| Compound | Space group | Method | Predicted band-gap deformation potential dE_g/d ln V [eV] |
|---|---|---|---|
| HfTi₂Zn₆O₁₂ (hafnium titanium zinc oxide) | C2/c | ML-r2SCAN+rVV10 | 0.55 |